A fitted model's guesses for real and hypothetical materials

KPbBP2O8 [Cc], nitrogen dopant on an oxygen site by ML-r²SCAN with HSE06 band edges (remark: further charges may be stable) → (+/0) defect level above the top of the valence band 0.7 eV
SrCr2F8 (strontium chromium fluoride) [I422], Cr and Sr on each other's sites, charge: 0 by ML-DFT-r2SCAN → close anti-site pair energy 4.2 eV
IrO2(110)–1L α-In2Se3 (octahedral In down) interface by ML-r²SCAN+rVV10 → energy per unit area to separate the interface into unrelaxed slabs 1.0 J/m^2
film of cubic La2Hf2O7(110) on cubic AlP(110) by ML-r²SCAN+rVV10 (remark: this method failed a lab check) → interfacial work of separation 1.1 J/m^2
K4FeTe3 (potassium iron telluride) [Cc] by ML-r²SCAN+rVV10 → isotopically pure average lattice thermal conductivity at 300 K (r2SCAN, BTE) 0.5 W/(m K)
TaPbInOx glass (Ta:Pb:In = 49:42:9) by ML-r²SCAN+rVV10 (remark: a learned potential made the glass) → formation energy per atom (E_form) -2.5 eV per atom
rubidium thiocyanate [Pbcm], (112)-oriented surface by ML-DFT-r2SCAN → ionization potential 5.6 eV
SnNi7Te16 (tin nickel telluride) [R-3] by ML-DFT-r2SCAN → predicted electronic band gap 0.0 eV
CdGa4Sb4Se [R3m], Tb on Cd's site by ML-r²SCAN+rVV10 with HSE06 band edges (remark: further charges may be stable; 4f levels left out) → (+/0) defect level above the top of the valence band 0.8 eV
calcium cyanamide [R-3m] by ML-DFT-r2SCAN → valence-band hole effective mass 1.5 mₑ
Ba8MgMn3O12 (barium magnesium manganese oxide) [Pm] by ML-r²SCAN+U → effective mass of electrons 0.9 mₑ
GeBS3 [R-3] by ML-DFT-HSE06 (remark: without LO-TO splitting) → ω_max(Γ) 811 1/cm
ZrTi2FeCu4O9 [Cmc2_1], (111)-oriented surface, from the bulk band edges by ML-DFT-HSE06 → ionization potential 5.3 eV
Ca15MnFe3Ni5Ge12 [I4/mmm], neutral vacant manganese site, Mn-rich by ML-DFT-r2SCAN → E_form 0.5 eV
Hg0.375Mg0.625Se0.0625Te0.9375–Hg0.6875Mg0.3125Te heterointerface, (001) orientation, at the in-plane lattice constant of Cd0.125Mg0.875Se0.5Te0.5 by ML-HSE06 with spin–orbit coupling (remark: this method failed a lab check) → conduction band lineup (Hg0.6875Mg0.3125Te measured from Hg0.375Mg0.625Se0.0625Te0.9375) -0.5 eV
Zn-Sn compound Zn5Sn2 [Cmcm] by ML-DFT-r2SCAN → G 19 GPa